Rough figures, taken from calculations and perturbed at random

Calculations on Al on Hf's site next to Si on Hf's site in monoclinic HfO2 (P21/c) with approximate hybrid DFT (HSE06) (remark: some electrons of Al_Hf–Si_Hf(-3) may be the host's own) yield a transition level below conduction band (-1/-3) of 0.61 eV.

Calculations on Zn on Ga's site next to interstitial Ga in wurtzite GaN (P63mc) with approximate hybrid DFT (HSE06) (remark: Zn_Ga–Ga_i(+2) has rearranged away from the named sites; Zn_Ga–Ga_i(0) has rearranged away from the named sites) yield a transition level below conduction band (+2/0) of -0.3 eV.

Calculations on the (In_Si + Vac_Si) complex in diamond cubic silicon (No. 227) with approximate hybrid DFT (HSE06) yield a transition level below conduction band (+1/0) of 0.99 eV.